Estimated by a model fitted to DFT

estimated HSE06 run on diamond-cubic Ge (Fd-3m), Cr_i interstitial next to a F_i interstitial finished: complex binding energy with E_F at the valence band's top = 0.71 eV